| formula | symmetry | functional | plasma frequency ωp [eV] |
|---|---|---|---|
| Lu₁₂Mg₃Ni₂PdRu₆ | I4 | ML-DFT-r2SCAN | 3.19 |
| LaPtAuSn₂ | P4/nmm | ML-DFT-r2SCAN | 4.76 |
| Ba₂HfCu₁₂Sn₇ | I4/mmm | ML-DFT-r2SCAN | 3.33 |
| Ni₃Zn₂Ga | P3̄m1 | ML-DFT-r2SCAN | 6.47 |